Surrogate-model predictions

Crystal	Symmetry	System	Theory	Result
bixbyite In2O3	-	Fe on In's site next to a vacancy of In	ML-HSE06	fixed-charge binding energy for Fe_In(0) + v_In(+2) → Fe_In–v_In(+2) 0.35 eV
silicon	-	one O atom in an interstitial position paired with Cl at an interstitial site at nearest-neighbour distance	surrogate HSE06	binding energy (positive if they attract) (Cl_i(+1) + O_i(0) → Cl_i–O_i(+1)) 0.72 eV
m-HfO2	-	interstitial Co immediately neighbouring the Nb-on-Hf substitution	ML-predicted HSE06	equilibrium binding energy at the host's own trapped hole's level -0.5 eV
monoclinic ZrO2	P21/c	Sn_Zr substitutional defect paired with the Sr_Zr substitutional defect at nearest-neighbour distance	ML-predicted HSE06	binding energy (positive if they attract) (Sn_Zr(+1) + Sr_Zr(0) → Sn_Zr–Sr_Zr(+1)) 0.6 eV
β-Ga2O3	C2/m	Ga substituting for O paired with the Li_i defect at nearest-neighbour distance	surrogate HSE06	binding energy of the neutral pair 1.68 eV
molybdenite (MoS2)	P63/mmc	Be_i-N_i complex	surrogate HSE06	defect-pair binding energy for Be_i(+1) + N_i(0) → Be_i–N_i(+1) 2.07 eV
ZB GaAs	-	Be on the Ga sublattice directly beside the Ge_Ga substitutional defect	ML-estimated HSE06	binding energy evaluated at the valence band's top 0.27 eV
BN	F-43m	Ga substituting for B and Al on the B sublattice side by side	surrogate HSE06	binding energy (positive if they attract) (between neutral defects) -0.3 eV
wurtzite GaN	-	C_N substitutional defect and Sr occupying one Ga site side by side	ML-HSE06	binding energy (positive if they attract) (C_N(+3) + Sr_Ga(+1) → C_N–Sr_Ga(+4)) 3.05 eV
wurtzite AlN	-	Ge substituting for Al beside Fe in place of one Al atom	ML-estimated HSE06	charge-neutral pair binding energy 2.46 eV
rutile (TiO2)	-	Ag on Ti's site next to Mg on Ti's site	surrogate HSE06	charge-conserving binding energy for Ag_Ti(0) + Mg_Ti(0) → Ag_Ti–Mg_Ti(0) 0.57 eV
zinc-blende BAs	-	Y occupying one B site with substitutional In on the B site as its nearest neighbour	estimated HSE06	charge-neutral pair binding energy -0.08 eV
zinc-blende GaSb	F-43m	Si_Ga-Mn_i pair	ML-estimated HSE06	binding energy (positive if they attract) (between neutral defects) 0.22 eV
zincite (ZnO)	-	nearest-neighbor pair of a Cu interstitial and Al substituting for Zn	ML-predicted HSE06	binding energy evaluated at the valence band's top -1.14 eV
CuAu-type InGaAs2	-	Cd_In-V_Ga pair, an ordered alloy	ML-predicted HSE06	fixed-charge binding energy (q = -2) -0.06 eV
4H-SiC	-	Cl_C substitution next to a sulfur atom occupying a carbon site	ML-HSE06	defect-pair binding energy for Cl_C(+1) + S_C(+2) → Cl_C–S_C(+3) -0.5 eV
diamond (C)	-	Ni_i-Ni_i pair	ML-estimated HSE06	neutral-state association energy 1.03 eV
tetragonal rutile SnO2	-	substitutional indium on the tin sublattice beside calcium on the tin site	ML-estimated HSE06	binding energy for all-neutral constituents 0.95 eV
alpha-quartz SiO2	P3221	N_O substitution beside As on the O site	surrogate HSE06	binding energy (positive if they attract) (As_O(-1) + N_O(-1) → As_O–N_O(-2)) -0.59 eV
alpha-Al2O3	R-3c	first-neighbour pair formed by the Ag_Al substitutional defect and the Li_Al substitutional defect	ML-predicted HSE06	complex binding energy with E_F at mid-gap -1.57 eV
zinc-blende InP	-	Ga replacing a P atom paired with a Ti atom occupying an In site	ML-predicted HSE06	charge-conserving binding energy for Ga_P(-1) + Ti_In(+1) → Ga_P–Ti_In(0) 0.76 eV
crystalline InGaZnO4, with Ga and Zn ordered in rows	-	La in place of one In atom next to a Mn atom occupying an In site	surrogate HSE06	binding energy for La_In(0) + Mn_In(+1) → La_In–Mn_In(+1) 0.2 eV
rock-salt MgO	-	complex of Cl on the O sublattice and the Li-on-Mg substitution at nearest-neighbour separation	ML-predicted HSE06	Fermi-level-dependent binding energy at the valence band's top 0.72 eV
germanium	-	O_Ge-Li_i complex	surrogate HSE06	binding energy of the pair in charge state +1 0.83 eV
Hf0.5Zr0.5O2 in hafnia's polar orthorhombic form, with Hf and Zr in alternate (001) planes	-	nearest-neighbour configuration of the Li_i defect and the Zn_Zr substitutional defect	surrogate HSE06	binding energy of the complex formed via Zn_Zr(-1) + Li_i(+1) → Zn_Zr–Li_i(0) 0.83 eV